formula	theory	shortest distance across the interface [Å]
cubic ZnS(100) on a cubic CsF(100) substrate, lattice match 2	ML-r2SCAN+rVV10	1.94